{"compound": "SnCl4", "space_group": "No. 155", "method": "ML-optB86b-vdW", "estimated bandgap energy [eV]": 2.70}
{"compound": "Li4P2S6", "space_group": "No. 164", "system": "N substituting for S (NS)", "method": "ML-r2SCAN with HSE06 band edges", "remark": "further charges may be stable", "trap level Et − Ev (0/1-) [eV]": 0.66}
{"compound": "amorphous Hf0.9Gd0.1O1.95 on Ge", "method": "ML-r2SCAN with hybrid band edges", "remark": "a learned potential made the glass; this method failed a lab check", "conduction band offset (Hf0.9Gd0.1O1.95 minus Ge) [eV]": 2.72}
{"compound": "MnV2Ag3F12", "space_group": "Aea2", "system": "at 300 K", "method": "ML-r2SCAN+U", "monoisotopic lattice thermal conductivity [W/mK]": 0.78}
{"compound": "Sn4As3 contact on zinc sulfide (001)", "method": "ML-r²SCAN", "energy per unit interface area [J/m2]": 0.64}
{"compound": "SrZrxHf1−xO3 (x = 0.5)/lead zirconate heterostructure, strained to SrHfO3 (001)", "method": "an ML model of a dielectric-dependent hybrid + SOC", "remark": "this method failed a lab check", "conduction-band edge of PbZrO3 above that of SrZr0.5Hf0.5O3 [eV]": -1.40}
{"compound": "Na2InAlS4", "space_group": "No. 82", "system": "temperature: 300", "method": "ML-r²SCAN", "isotope-pure κph at room temperature, averaged over directions (BTE, r2SCAN) [W/mK]": 1.86}
{"compound": "Te", "space_group": "No. 152", "system": "substitutional N (NTe)", "method": "ML-HSE06", "remark": "further charges may be stable", "trap level Et − Ev (0/1-) [eV]": 0.02}